Estimates for ideal, clean interfaces

* I4/mcm Mo₅Si₃(101) covered by I4/mmm TiGa₃(101): surrogate r2SCAN+rVV10 work of separation 3.82 J m⁻²
* I4/mmm WSi2(110) on Pm-3m LaZn(110): surrogate r2SCAN+rVV10 work of separation 2.91 J m⁻²
* Im3̄m W(111) covered by Cmcm ScGe(001): surrogate r2SCAN+rVV10 work of separation 3.65 J m⁻²
* Pm3̄m Ti₃AlN(110) covered by Pnma Ni₂Si(001): surrogate r2SCAN+rVV10 work of separation 4.88 J m⁻²
* Fm-3m NdS(100) on F-43m NbFeSb(110): surrogate r2SCAN+rVV10 (remark: this method failed a lab check: work of separation) work of separation 1.72 J m⁻²
* I4/mcm TiSb2(112) on P63mc BeO(0001)A: surrogate r2SCAN+rVV10 (remark: this method failed a lab check: work of separation) work of separation 1.52 J m⁻²
* I4/m Nb₂₁S₈(100) covered by P4/nmm InBi(001): surrogate r2SCAN+rVV10 work of separation 1.68 J m⁻²
* Pnma PbCl₂(001) covered by C2/m TaSb₂(101̄): surrogate r2SCAN+rVV10 (remark: this method failed a lab check: work of separation) work of separation 0.34 J m⁻²
* Pm3̄m ErMg(110) covered by P6₃/mmc CuS(0001): surrogate r2SCAN+rVV10 work of separation 3.43 J m⁻²
* V(110) deposited on WSi₂(101) (molybdenum disilicide type): surrogate r2SCAN+rVV10 (remark: this method has passed no lab check, and failed one on pairs that react) work of separation 4.55 J m⁻²
* Pm3̄m Ti₃InN(100) covered by Fm3̄m InTe(110): surrogate r2SCAN+rVV10 work of separation 1.96 J m⁻²
* Cmcm NbB(010) on P63mc AlN(11-20): surrogate r2SCAN+rVV10 (remark: this method failed a lab check: work of separation) work of separation 2.67 J m⁻²
* P2₁/m TaSe₃(102̄) covered by P3̄m1 PdTe₂(0001): surrogate r2SCAN+rVV10 work of separation 0.34 J m⁻²
* I4/mmm NbGa₃(001) covered by I4₁md NbP(001): surrogate r2SCAN+rVV10 work of separation 3.84 J m⁻²
* Pca2₁ ZrO₂(110) covered by Fm3̄m AcH₂(110): surrogate r2SCAN+rVV10 (remark: this method failed a lab check: work of separation) work of separation 1.47 J m⁻²
* Pmmn Cu₃Al(100) covered by I4/mmm Pt₂Si(101): surrogate r2SCAN+rVV10 work of separation 2.86 J m⁻²
* P-3m1 MgCl2(0001) on P-31m InSiTe3(0001): surrogate r2SCAN+rVV10 work of separation 0.19 J m⁻²
* P3̄m1 SrMg₂As₂(0001) covered by R3̄m RbTmS₂(101̄4): surrogate r2SCAN+rVV10 work of separation 0.78 J m⁻²
* P6₃/mmc Ti₂GaC(0001) covered by I4/mmm Gd₂BiO₂(101): surrogate r2SCAN+rVV10 work of separation 2.94 J m⁻²
* Pna2₁ BiInO₃(010) covered by R3̄m PdCoO₂(011̄2): surrogate r2SCAN+rVV10 (remark: this method failed a lab check: work of separation) work of separation 1.93 J m⁻²
* Pm3̄m MgAg(110) covered by I4₁/amd Mo₂N(101): surrogate r2SCAN+rVV10 work of separation 2.93 J m⁻²
* C2/c LuNbO4(010) on P-3m1 MgI2(0001): surrogate r2SCAN+rVV10 work of separation 0.25 J m⁻²
* P3̄m1 Pr₂O₃(0001) covered by Cmc2₁ Ag₂GeS₃(010): surrogate r2SCAN+rVV10 work of separation 1.13 J m⁻²
* C2/m Sb₂AsS₂(201̄) covered by Pm3̄m NbRh₃(100): surrogate r2SCAN+rVV10 (remark: this method failed a lab check: work of separation) work of separation 2.23 J m⁻²